Output of a DFT surrogate (not first-principles results)

ML-r2SCAN+rVV10 with HSE06 band edges run on rhombohedral Al₆Ge₅ (101̄1) with a fcc Pt (111) overlayer (remark: this method failed a lab check) finished: φBn = 0.67 eV
ML-r2SCAN run on CuW₂Al₄ intermetallic (I4/mmm) finished: ωp = 4.32 eV
ML-HSE06 run on barium telluride (BaTe₃) (P4̄2₁m), F dopant on a Te site (remark: further charges may be stable) finished: ε(+/0) − Ev = 0.51 eV
ML-r2SCAN run on Pd3SnB (Pm-3m) finished: ωp = 5.06 eV
ML-r2SCAN run on Ti3Rh2IrLi3 (Pmm2) finished: estimated band gap = 0.00 eV
ML-r2SCAN run on PrCoC₆N₆ (P6₃/mmc) finished: hole effective mass = 5.6 m_0
ML-r2SCAN run on Sc solute in Co at 600 K finished: free energy of solute segregation to grain boundaries = -0.80 eV
ML-r2SCAN with HSE06 band edges run on HgKAgSiS₄ (I4̄), Hg on the Ag site, under the most favorable growth conditions for the defect (remark: further charges may be stable) finished: formation energy (EF = Eg/2) = 0.11 eV
ML-r2SCAN run on MoMn₃Pt₁₂ intermetallic (P4/mmm) finished: estimated band gap = 0.00 eV
ML-HSE06 on a learned potential's paths run on MoErO₄Cl (C2/m), V_Cl migration, ion charge: -1, path: the easiest finished: Em = 1.10 eV
ML-HSE06 with spin–orbit coupling run on In₀.₈₁₂₅Ga₀.₁₈₇₅As₀.₃₇₅P₀.₆₂₅/CdSe heterojunction, pseudomorphic on InP(001) (remark: this method failed a lab check) finished: valence band step from CdSe to In₀.₈₁₂₅Ga₀.₁₈₇₅As₀.₃₇₅P₀.₆₂₅ = 0.45 eV
ML-r2SCAN run on PdCoO₂ contact to Si (110), with Se segregated at the interface finished: interfacial energy γ = -4.42 J/m²
ML-r2SCAN+rVV10 run on Mg2ZnAs2 (P3m1) finished: hole effective mass = 0.48 m_0
ML-HSE06 run on La3B8P3Pb2O23 (P3m1) finished: optical dielectric constant = 3.40
ML-HSE06 run on strontium telluride (SrTe) (P6₃/mmc), (202̄1)-oriented surface, from the bulk band edges finished: ionization energy = 4.62 eV
ML-r2SCAN run on Y10Ti3Sb3 (P-62m) finished: ωp = 1.35 eV
ML-HSE06 run on C₁₅H₁₆O₂ (P2₁) finished: estimated band gap = 4.23 eV
ML-r2SCAN run on TiLaSbO₆ (P1̄), neutral La vacancy, La-rich growth conditions finished: formation enthalpy = 14.60 eV
ML-HSE06 with spin–orbit coupling run on In₀.₁₂₅Al₀.₁₈₇₅Ga₀.₆₈₇₅N/In₀.₁₈₇₅Al₀.₅₆₂₅Ga₀.₂₅N heterojunction, pseudomorphic on GaN(0001) (remark: this method failed a lab check) finished: conduction band step from In₀.₁₂₅Al₀.₁₈₇₅Ga₀.₆₈₇₅N to In₀.₁₈₇₅Al₀.₅₆₂₅Ga₀.₂₅N = 0.24 eV
an ML model of a dielectric-dependent hybrid with spin–orbit coupling run on BaₓSr₁₋ₓHfO₃ (x = 0.5)/PbZrO₃ heterojunction, pseudomorphic on KNbO₃(001) (remark: this method failed a lab check) finished: conduction band step from Ba₀.₅Sr₀.₅HfO₃ to PbZrO₃ = -1.64 eV
ML-r2SCAN run on Li₂Mg₂AlV₃O₁₂ (R3) (remark: without LO-TO splitting) finished: highest Γ-point phonon frequency = 941 1/cm
ML-r2SCAN run on LaMg15 (P-6m2) finished: formation energy per atom = 0.00 eV per atom
ML-r2SCAN+rVV10 run on cadmium gallium tin arsenide (CdGa₂SnAs₄) (I4̄2m), calculated at 300 K finished: lattice thermal conductivity κ_pure of isotopically pure material = 12.6 W/m·K
ML-r2SCAN run on PrMn3 (P63/mmc), (0001) surface finished: work function Φ = 2.71 eV